Estimated by a model fitted to DFT

## diamond cubic Si [Fd-3m], Ag on Si's site next to Sb on Si's site
estimated DFT-HSE06 results
binding energy (positive if they attract) (Ag_Si(-2) + Sb_Si(+1) → Ag_Si–Sb_Si(-1)): 1.09 eV

## monoclinic ZrO2 [P21/c], interstitial C next to interstitial Cl
ML-predicted DFT-HSE06 results
remark: shallow levels aren't counted
transition level above valence band (+4/+3): 2.56 eV

## wurtzite GaN [P63mc], Ta on Ga's site next to interstitial Co
ML-predicted DFT-HSE06 results
remark: shallow levels aren't counted
transition level above valence band (+2/+1): 2.25 eV

## hexagonal germanium(IV) oxide, Be in an interstitial position next to Fe incorporated on the Ge sublattice (Beᵢ–Fe_Ge)
estimated DFT-HSE06 results
binding energy (positive if they attract) (Fe_Ge(0) + Be_i(+2) → Fe_Ge–Be_i(+2)): 0.34 eV

## 4H-carborundum, Cl in an interstitial position next to the C self-interstitial (Clᵢ–Cᵢ)
ML-DFT-HSE06 results
binding energy (positive if they attract) (C_i(+2) + Cl_i(+1) → C_i–Cl_i(+3)): 0.18 eV

## ordered Hf₀.₅Zr₀.₅O₂ [Pc], Ta incorporated on the Hf sublattice next to In incorporated on the Hf sublattice (TaHf–InHf), ordered alloy
ML-DFT-HSE06 results
binding energy (positive if they attract) (In_Hf(+1) + Ta_Hf(+1) → In_Hf–Ta_Hf(+2)): -0.03 eV

## zinc-blende BAs, Cu on B's site next to Si on B's site
surrogate DFT-HSE06 results
binding energy (positive if they attract) (Cu_B(0) + Si_B(+1) → Cu_B–Si_B(+1)): 0.21 eV

## wurtzite aluminium nitride, Al self-interstitial next to Mg incorporated on the Al sublattice (Alᵢ–Mg_Al)
surrogate DFT-HSE06 results
remark: shallow levels aren't counted
transition level above valence band (+2/0): 4.45 eV

## monoclinic HfO2 [P21/c], Lu on Hf's site next to interstitial O
ML-predicted DFT-HSE06 results
remark: shallow levels aren't counted
transition level above valence band (-1/-3): 2.7 eV

## 2H-moly disulfide, N incorporated on the S sublattice next to Mg incorporated on the Mo sublattice (NS–MgMo)
surrogate DFT-HSE06 results
binding energy (positive if they attract) (Fermi level at mid-gap): 0.13 eV

## rutile tin(IV) oxide, Nb incorporated on the Sn sublattice next to Li incorporated on the Sn sublattice (NbSn–LiSn)
ML-estimated DFT-HSE06 results
remark: shallow levels aren't counted
transition level above valence band (-1/-2): 1.35 eV

## zinc-blende gallium monophosphide [F4̄3m], K in an interstitial position next to Cl incorporated on the P sublattice (Kᵢ–Cl_P)
ML-estimated DFT-HSE06 results
binding energy (positive if they attract) (Cl_P(0) + K_i(+1) + 2 e⁻ → Cl_P–K_i(-1)): 0.34 eV

## HfSiO4 [I41/amd], P migration by the interstitial mechanism, zircon-type, charge +3
estimated DFT-r2SCAN results
migration barrier: 1.86 eV

## C [Fd-3m], P on C's site next to interstitial Be
ML-estimated DFT-HSE06 results
remark: shallow levels aren't counted
transition level above valence band (+1/0): 4.14 eV

## disilicon dinitride oxide (Si₂N₂O) [Cmc2₁], Al diffusing interstitially, orthorhombic, q=0
surrogate DFT-r2SCAN results
migration barrier: 0.77 eV

## β-trisilicon tetranitride, Fe incorporated on the Si sublattice next to B incorporated on the Si sublattice (FeSi–BSi)
ML-DFT-HSE06 results
binding energy (positive if they attract) (B_Si(0) + Fe_Si(+1) → B_Si–Fe_Si(+1)): 0.52 eV

## α-quartz silicon(IV) oxide [P3₂21], Zn incorporated on the Si sublattice next to Li incorporated on the Si sublattice (ZnSi–LiSi)
ML-predicted DFT-HSE06 results
binding energy (positive if they attract) (Li_Si(-1) + Zn_Si(-2) → Li_Si–Zn_Si(-3)): -0.52 eV

## zinc-blende boron nitride, Si incorporated on the N sublattice next to Ca incorporated on the B sublattice (SiN–CaB)
ML-estimated DFT-HSE06 results
binding energy (positive if they attract) (Ca_B(-1) + Si_N(0) → Ca_B–Si_N(-1)): 0.47 eV

## monoclinic gallium sesquioxide, Sc incorporated on the Ga sublattice next to B incorporated on the Ga sublattice (ScGa–BGa)
surrogate DFT-HSE06 results
binding energy (positive if they attract) (between neutral defects): 0.18 eV

## bixbyite diindium trioxide [Ia3̄], O self-interstitial next to F in an interstitial position (Oᵢ–Fᵢ)
estimated DFT-HSE06 results
remark: shallow levels aren't counted
transition level above valence band (0/-1): 1.52 eV

## aluminum(III) oxide (Al₂O₃) [C2/m], V_O-mediated P_O diffusion, θ-phase, q=+3
estimated DFT-r2SCAN results
migration barrier: 2.5 eV

## Y2O3 [Ia-3], Co migration by the interstitial mechanism, bixbyite, charge +3
ML-predicted DFT-r2SCAN results
migration barrier: 1.67 eV

## alpha-germanium, substitutional Pd dopant next to a substitutional As dopant (PdGe–AsGe)
ML-predicted DFT-HSE06 results
binding energy (positive if they attract) (between neutral defects): 0.96 eV

## wurtzite beryllium monoxide, O vacancy next to Ti incorporated on the Be sublattice (VO–TiBe)
ML-DFT-HSE06 results
remark: shallow levels aren't counted
transition level below conduction band (+1/0): 3.98 eV

## lanthanum aluminium oxide (LaAlO₃) [R3̄c], Mn diffusing interstitially, rhombohedral, q=+3
surrogate DFT-HSE06 results
migration barrier: 1.55 eV

## gallium(III) antimonide (GaSb) [F4̄3m], Au diffusing interstitially, zinc-blende, q=+1
estimated DFT-HSE06 results
migration barrier: 0.32 eV

## sphalerite zinc telluride, Fe incorporated on the Zn sublattice next to As incorporated on the Te sublattice (FeZn–AsTe)
ML-predicted DFT-HSE06 results
binding energy (positive if they attract) (As_Te(0) + Fe_Zn(+1) → As_Te–Fe_Zn(+1)): 0.57 eV

## YOF [R-3m], Zr migration by the interstitial mechanism, rhombohedral, charge +4
ML-DFT-r2SCAN results
migration barrier: 2.14 eV

## zircon (ZrSiO₄), Li in an interstitial position next to a Zr antisite on the Si site (Liᵢ–Zr_Si)
estimated DFT-HSE06 results
binding energy (positive if they attract) (Fermi level at mid-gap): 0.13 eV

## CaF2 [Fm-3m], Ta migration by the interstitial mechanism, fluorite-type, charge +5
ML-DFT-HSE06 results
migration barrier: 3.31 eV

## aluminium arsenide (AlAs) [F4̄3m], V_As-mediated F_As diffusion, zinc-blende, q=+1
surrogate DFT-r2SCAN results
migration barrier: 2.54 eV

## indium gallium zinc oxide (InGaZnO₄) [P2/m], Mg incorporated on the In sublattice next to Li incorporated on the Zn sublattice (MgIn–LiZn), ordered alloy
estimated DFT-HSE06 results
binding energy (positive if they attract) (Li_Zn(-1) + Mg_In(-1) → Li_Zn–Mg_In(-2)): -0.37 eV